Output of a DFT surrogate for real and hypothetical materials (not calculations):

Calculations on YAg (100) on a PdCoO₂ (011̄2) substrate with ML-r2SCAN+rVV10 yield a contact potential of -1.85 eV.
Calculations on TiIr₃ (110) on a TiTe₂ (0001) substrate with ML-r2SCAN+rVV10 yield a contact potential of -0.27 eV.
With ML-r2SCAN+rVV10, we obtain for LaZn (110) on an YP (100) substrate a contact potential of -0.86 eV.
Calculations on I4/mcm TiSb2(112) on Pm-3n V3Ge(110) with ML-r2SCAN+rVV10 yield a contact potential of 0.73 eV.
With ML-r2SCAN+rVV10, we obtain for AlB₂ (0001) on a TiW (110) [bcc (110)] substrate a contact potential of 1.39 eV.
Calculations on Sn (110) on a Ru (0001) substrate with ML-r2SCAN+rVV10 yield a contact potential of -0.61 eV.
With ML-r2SCAN+rVV10, we obtain for MoSi₂ (001) on an Ir₃Si (001) substrate a contact potential of -0.75 eV.
With ML-r2SCAN+rVV10, we obtain for NiSb₂ (010) on a Fe (111) substrate a contact potential of 0.91 eV.
Calculations on IrO₂ (110) on a ScB₁₂ (100) substrate, fit 4 with ML-r2SCAN+rVV10 yield a contact potential of 1.43 eV.
Calculations on body-centered cubic W (100) on a ThSe (100) substrate with ML-r2SCAN+rVV10 yield a contact potential of 1.75 eV.
Calculations on Pm-3n Nb3Sn(110) on Fm-3m CoSi2(111) with ML-r2SCAN+rVV10 yield a contact potential of -1.44 eV.
With ML-r2SCAN+rVV10, we obtain for Cr (100) on a Ti₃B₄ (001) substrate, fit 2 a contact potential of -0.06 eV.
With ML-r2SCAN+rVV10, we obtain for ScSi (001) on a LaMg₃ (111) substrate a contact potential of 0.51 eV.
Calculations on Ca (111) on a PdCoO₂ (011̄5) substrate with ML-r2SCAN+rVV10 yield a contact potential of -1.88 eV.
With ML-r2SCAN+rVV10, we obtain for IrO₂ (100) on a HfN (100) substrate a contact potential of 3.53 eV.
Calculations on Im-3m Li(110) on Pm-3m HfRu(111) with ML-r2SCAN+rVV10 yield a contact potential of -1.01 eV.
Calculations on HfSiS (001) on a NbRu (101) substrate, fit 3 with ML-r2SCAN+rVV10 yield a contact potential of 0.23 eV.
Calculations on V₈N (110) on a Po (110) substrate with ML-r2SCAN+rVV10 yield a contact potential of -0.59 eV.
With ML-r2SCAN+rVV10, we obtain for Fm-3m Al(111) on I4/m Hf5Te4(110) a contact potential of 0.65 eV.
With ML-r2SCAN+rVV10, we obtain for Rh₂P (111) on an YRh₂ (111) substrate a contact potential of 1.33 eV.
With ML-r2SCAN+rVV10, we obtain for ScAs (100) on a Cu (110) substrate a contact potential of -0.21 eV.
Calculations on Bi (0001) on a Nb₃Sn (100) substrate with ML-r2SCAN+rVV10 yield a contact potential of 0.40 eV.
Calculations on Sn (101) on a Cu (110) substrate, fit 4 with ML-r2SCAN+rVV10 yield a contact potential of -0.30 eV.
Calculations on Fm-3m NdSb(100) on I4/m Hf5Te4(110), fit 2 with ML-r2SCAN+rVV10 yield a contact potential of 0.51 eV.